Estimated by a model fitted to DFT

{"formula": "CrB4 (101) [Pnnm]/Ba3GeO (010) [Pnma] interface", "xc": "surrogate r2SCAN+rVV10", "remark": "this method failed a lab check: work of separation", "work of separation [J/m²]": 1.13}
{"formula": "RuAl (110)/Y-terminated YB2 (0001) (aluminium diboride type) stack", "xc": "surrogate r2SCAN+rVV10", "remark": "this method has passed no lab check, and failed one on pairs that react", "work of separation [J/m²]": 3.43}
{"formula": "I-42d CuBSe2(101) on Fm-3m BaSe(100)", "xc": "surrogate r2SCAN+rVV10", "work of separation [J/m²]": 0.83}
{"formula": "Mo3Si (111) [Pm-3n]/Fe (100) [Im-3m] interface", "xc": "surrogate r2SCAN+rVV10", "work of separation [J/m²]": 4.17}